Machine-learning estimates, not calculations

surrogate HSE06 predicts that the B_C-Si_C complex in C (Fd-3m) has a stabilization energy of the pair in B_C(-1) + Si_C(0) → B_C–Si_C(-1) of -1.37 eV.
ML-predicted HSE06 gives substitutional chlorine on the carbon sublattice paired with a chlorine interstitial in 4H-SiC (P63mc) a binding energy (positive if they attract) (Fermi level at the conduction band's bottom) of 0.96 eV.
ML-predicted HSE06 gives one Zr atom in place of a host Si atom as a nearest neighbour of the Lu_Si substitutional defect in α-quartz SiO2 a binding energy (positive if they attract) (Fermi level at the conduction band's bottom) of -0.43 eV.
estimated HSE06 predicts that the 1NN complex of a single Si vacancy with Al substituting for Si in silicon has a complex binding energy, Al_Si(-1) + v_Si(+2) → Al_Si–v_Si(+1) of 1.73 eV.
estimated HSE06 gives the 1NN complex of Y at a site normally held by Ga with In occupying one Ga site in wurtzite GaN a binding energy of the complex formed via In_Ga(0) + Y_Ga(0) → In_Ga–Y_Ga(0) of -0.05 eV.